Learned estimates of DFT results for real and hypothetical materials (not simulated directly):

Cu3La (Cmcm) | ML-r²SCAN | colour CIELAB (L*): 79.8
Sr2Tm10Ni4Sb9Se (P-4m2) | ML-r²SCAN | colour CIELAB (L*): 68.2
Zr2Al2BPtRhC (Pc) | ML-r²SCAN | colour CIELAB (L*): 75.2
SrLaPd4Pt3 (P1) | ML-r²SCAN | colour CIELAB (L*): 79.8
ErTa2Ga3Si2Mo2 (I4/mmm) | ML-r²SCAN | colour CIELAB (L*): 76.6
CaPt5In2 (I4/mmm) | ML-r²SCAN | colour CIELAB (L*): 80.8
NiSr2Sb2 (C2/m) | ML-r2SCAN+rVV10 | colour CIELAB (L*): 67.8
Zn2Ni9Sc (P4/mmm) | ML-r²SCAN | colour CIELAB (L*): 83.8
Al2Mg3Y2 (P-43m) | ML-r²SCAN | colour CIELAB (L*): 81.8
Zn3NiSc2 (R-3m) | ML-r²SCAN | colour CIELAB (L*): 78.0
Ga3FeSc (Pnma) | ML-r²SCAN | colour CIELAB (L*): 77.3
Ir10NbTa3ZrCa8 (P4mm) | ML-r²SCAN | colour CIELAB (L*): 74.1
MoY5C5 (C2/m) | ML-r²SCAN | colour CIELAB (L*): 69.4
Ti2IrC3 (P-3m1) | ML-r²SCAN | colour CIELAB (L*): 75.4
PdNiFe6 (P4/mmm) | ML-r²SCAN | colour CIELAB (L*): 80.8
ZrBe4Mo5 (P4/mmm) | ML-r²SCAN | colour CIELAB (L*): 79.1
InMn2Hf2 (P4/mbm) | ML-r²SCAN | colour CIELAB (L*): 77.4
Ga4Rh2YSr (Amm2) | ML-r²SCAN | colour CIELAB (L*): 77.2
Au16Cs15 (Pmm2) | ML-r²SCAN | colour CIELAB (L*): 52.3
CuIrCaSi2 (I-4m2) | ML-r²SCAN | colour CIELAB (L*): 76.3
SnSc4Sb3 (Pm-3m) | ML-r2SCAN+rVV10 | colour CIELAB (L*): 69.9
HfCu4Sc5 (P4/mmm) | ML-r²SCAN | colour CIELAB (L*): 71.6
Nb4PdTi3 (Immm) | ML-r²SCAN | colour CIELAB (L*): 81.9
RuTaZr2 (Imm2) | ML-r²SCAN | colour CIELAB (L*): 80.8